At the ML-r2SCAN+rVV10 with HSE06 band edges level, tetragonal PdHg(111) on hexagonal MoTe2(0001), coincidence cell 2 (remark: this method failed a lab check) shows an electron Schottky barrier of 0.34 eV.